Zr2Al3Si (R-3m); ML-DFT (r2SCAN); absorptive part of the interband relative permittivity at 2 eV: 28.8
NbNi6Au5 (Cmcm); ML-DFT (r2SCAN); absorptive part of the interband relative permittivity at 2 eV: 26.8
ordered Ta0.75Nb0.25W2 (Immm); ML-DFT (r2SCAN); absorptive part of the interband relative permittivity at 2 eV: 22.5
CaScIr2 (P4_2mc); ML-DFT (r2SCAN); absorptive part of the interband relative permittivity at 2 eV: 10.4
Ca2TlN (R3m); ML-DFT (r2SCAN); absorptive part of the interband relative permittivity at 2 eV: 9.3
Ta3Al5 (Im-3m); ML-DFT (r2SCAN); absorptive part of the interband relative permittivity at 2 eV: 19.5
Yb3Cu2Ni3Au (R-3m); ML-DFT (r2SCAN); absorptive part of the interband relative permittivity at 2 eV: 19.0
Sc6Zn2N (R-3); ML-DFT (r2SCAN); absorptive part of the interband relative permittivity at 2 eV: 15.6
Ag2AlGa8 (C2/m); ML-DFT (r2SCAN); absorptive part of the interband relative permittivity at 2 eV: 31.9
HfZrAsP (P-6m2); ML-DFT (r2SCAN); absorptive part of the interband relative permittivity at 2 eV: 17.8
Y2Zr2VPt2 (Pnma); ML-DFT (r2SCAN); absorptive part of the interband relative permittivity at 2 eV: 19.7
AgSn2SbAs4 (I-42m); ML-r2SCAN+rVV10; absorptive part of the interband relative permittivity at 2 eV: 11.6
HfAsS (Immm); ML-DFT (r2SCAN); absorptive part of the interband relative permittivity at 2 eV: 10.4
Ti3V9Sn2S16 (Pmm2); ML-DFT (r2SCAN); absorptive part of the interband relative permittivity at 2 eV: 12.8
Ir14WSn (P4/mmm); ML-DFT (r2SCAN); absorptive part of the interband relative permittivity at 2 eV: 38.8
SrFeRh (Pnma); ML-DFT (r2SCAN); absorptive part of the interband relative permittivity at 2 eV: 18.4